Estimates for ideal, clean interfaces

Compound & Method & Remark & Result \\
\hline
Rh(111) in contact with C40-type TaSi$_2$(0001) & ML-estimated r2SCAN+rVV10 & this method has passed no lab check, and failed one on pairs that react & interfacial cleavage energy 5.2 J/m^2 \\
Co(0001) in contact with Sr-ended cubic perovskite-type SrVO$_3$(001) & ML-estimated r2SCAN+rVV10 & this method has passed no lab check, and failed one on pairs that react & interfacial cleavage energy 1.26 J/m^2 \\
PdTe(10$\bar{1}$0)/CuInSe$_2$(110) interface & ML-estimated r2SCAN+rVV10 & this method failed a lab check: work of separation & work of separation (WoS) 0.75 J/m^2 \\
Pm-3m YZn(111) on Fd-3m TiW(111) [bcc (111)] & ML-estimated r2SCAN+rVV10 & - & work of separation (WoS) 3.43 J/m^2 \\